Estimated by a model fitted to DFT

{"formula": "4H-SiC", "case": "N_C-Cd_C complex", "xc": "ML-HSE06 hybrid DFT", "binding energy for p-type limit, E_F = E_v (positive means attraction) [eV]": -0.15}
{"formula": "C", "sg": "Fd3̄m", "case": "Oᵢ-Al_C complex", "xc": "ML-estimated HSE06 hybrid DFT", "binding energy for Al_C⁺¹ + Oᵢ⁰ → (Al_C-Oᵢ)⁺¹ (positive means attraction) [eV]": 3.23}
{"formula": "diamond cubic Si", "sg": "Fd-3m", "case": "Te on Si's site next to interstitial Co", "xc": "ML-estimated HSE06 hybrid DFT", "binding energy for Te_Si⁺² + Coᵢ⁺¹ → (Te_Si-Coᵢ)⁺³ (positive means attraction) [eV]": -0.83}
{"formula": "GaN", "case": "V_Ga-Sr_Ga complex", "xc": "ML-HSE06 hybrid DFT", "binding energy for Sr_Ga⁻¹ + V_Ga⁻² → (Sr_Ga-V_Ga)⁻³ (positive means attraction) [eV]": 0.09}
{"formula": "monoclinic Ga₂O₃", "case": "Liᵢ-C_Ga complex", "xc": "ML-estimated HSE06 hybrid DFT", "binding energy for C_Ga⁺¹ + Liᵢ⁺¹ → (C_Ga-Liᵢ)⁺² (positive means attraction) [eV]": 0.38}
{"formula": "GaP", "case": "Te_P-C_Ga complex", "xc": "ML-predicted HSE06 hybrid DFT", "binding energy for C_Ga⁰ + Te_P⁺¹ → (C_Ga-Te_P)⁺¹ (positive means attraction) [eV]": 0.65}
{"formula": "α-quartz SiO₂", "sg": "P3₂21", "case": "Kᵢ-Si_O complex", "xc": "estimated HSE06 hybrid DFT", "binding energy for Si_O⁰ + Kᵢ⁺¹ → (Si_O-Kᵢ)⁺¹ (positive means attraction) [eV]": 0.57}
{"formula": "c-boron arsenide", "case": "complex formed by potassium at an interstitial site and a copper-for-boron substitution", "xc": "ML-estimated HSE06 hybrid DFT", "binding energy for Cu_B⁻¹ + Kᵢ⁺¹ → (Cu_B-Kᵢ)⁰ (positive means attraction) [eV]": 0.88}
{"formula": "m-HfO₂", "case": "Ti_Hf-Mo_Hf complex", "xc": "ML-predicted HSE06 hybrid DFT", "binding energy for n-type limit, E_F = E_c (positive means attraction) [eV]": -0.6}
{"formula": "m-ZrO₂", "case": "Hᵢ-Sn_Zr complex", "xc": "ML-predicted HSE06 hybrid DFT", "binding energy for Sn_Zr⁰ + Hᵢ⁺¹ → (Sn_Zr-Hᵢ)⁺¹ (positive means attraction) [eV]": 0.15}
{"formula": "AlN", "case": "In_Al-Hf_Al complex", "xc": "ML-HSE06 hybrid DFT", "binding energy for Hf_Al⁻¹ + In_Al⁰ → (Hf_Al-In_Al)⁻¹ (positive means attraction) [eV]": 0.45}
{"formula": "HfZrO4", "sg": "Pc", "case": "La on Hf's site next to Te on O's site, an ordered alloy", "xc": "surrogate HSE06 hybrid DFT", "binding energy for La_Hf⁻¹ + Te_O⁺⁴ → (La_Hf-Te_O)⁺³ (positive means attraction) [eV]": 1.23}
{"formula": "InGaZnO4", "sg": "P2/m", "case": "Mg on Zn's site next to Y on Zn's site, an ordered alloy", "xc": "ML-predicted HSE06 hybrid DFT", "binding energy for p-type limit, E_F = E_v (positive means attraction) [eV]": 0.05}
{"formula": "alpha-Al₂O₃", "sg": "R3̄c", "case": "Se_O-Be_Al complex", "xc": "estimated HSE06 hybrid DFT", "binding energy for neutral pair from neutral constituents (positive means attraction) [eV]": 2.17}
{"formula": "wurtzite BeO", "sg": "P63mc", "case": "P on Be's site next to interstitial N", "xc": "ML-estimated HSE06 hybrid DFT", "binding energy for p-type limit, E_F = E_v (positive means attraction) [eV]": -3.82}
{"formula": "2H-MoS₂", "case": "Sr_Mo-F_S complex", "xc": "ML-estimated HSE06 hybrid DFT", "binding energy for n-type limit, E_F = E_c (positive means attraction) [eV]": 1.31}